| crystal | space group | method | bulk modulus divided by modulus of rigidity |
|---|---|---|---|
| Ir5 Os4 | I4/mmm, #139 | ML-r2SCAN | 1.5 |
| Fe3 N4 Pt5 Rh4 Zn2 | I-4m2, #119 | ML-r2SCAN | 2.8 |
| Cd3 O7 Po2 Sc6 Zr3 | P3m1, #156 | ML-r2SCAN | 2.2 |
| B2 Mg1 O5 Ra1 | I41/a, #88 | ML-r2SCAN | 2.6 |
| Zn4Sb2S | I-42d | ML-r²SCAN+rVV10 | 2.3 |
| Au2 Ir2 Ti3 | I4/mmm, #139 | ML-r2SCAN | 2.8 |
| KMn6Ga8S2 | Pm | ML-r2SCAN | 1.4 |
| As1 Mg2 Te1 | P-6m2, #187 | ML-r2SCAN | 2.2 |
| Ba6 Cd1 Ir2 | Pm-3m, #221 | ML-r2SCAN | 2.2 |
| Ag9 Au3 Cu6 H10 | P21/c, #14 | ML-r²SCAN+rVV10 | 4.2 |
| RhIn3 | P42/mnm | ML-r2SCAN | 2.0 |
| Al1 Nd2 Ni2 | Immm, #71 | ML-r2SCAN | 2.9 |
| Hf10 Re1 Si8 Ti1 | P-6m2, #187 | ML-r2SCAN | 1.6 |
| Ca4Ni3Au | Pmm2 | ML-r2SCAN | 1.9 |
| Ga1 In3 Sn1 | C2/m, #12 | ML-r2SCAN | 5.3 |
| Cu4 In1 Mn1 Sc2 | I4/mcm, #140 | ML-r2SCAN | 2.3 |
| Cu2 Ni1 Sc4 V1 | R-3m, #166 | ML-r2SCAN | 2.1 |
| B6 Ta1 Zr2 | P6/mmm, #191 | ML-r2SCAN | 1.15 |
| ZnPd2Cu | Pnnm | ML-r2SCAN | 3.0 |
| MgSr4Sb5O15 | P4/mmm | ML-r²SCAN+U | 1.8 |
| Ta4 Tc5 W1 | P4/mmm, #123 | ML-r2SCAN | 2.1 |
| Ag2 Ba1 S4 V1 | Fmm2, #42 | ML-r2SCAN | 2.8 |
| Gd2Zn7As2Rh | P63mc | ML-r2SCAN | 2.1 |
| Mn1 O1 S1 Sr1 | P21/m, #11 | ML-r2SCAN | 2.5 |
| Ba2Sr3CaNi2Si4O16 | P3m1 | ML-r2SCAN | 1.8 |
| As1 Bi1 Se1 | Cm, #8 | ML-r²SCAN+rVV10 | 1.7 |
| Mn4Zr | I4/m | ML-r2SCAN | 1.5 |
| La4 P1 Te3 | Cmmm, #65 | ML-r²SCAN+rVV10 | 1.9 |
| In7GaAs8 | F-43m | ML-r²SCAN+rVV10 | 2.0 |
| Ca16 Cr15 Mo1 O48 | P-1, #2 | ML-r²SCAN+U | 1.8 |
| Hg1 P3 | Pm-3n, #223 | ML-r2SCAN | 2.1 |
| As3 Cd1 S8 Y3 | R-3m, #166 | ML-r2SCAN | 2.3 |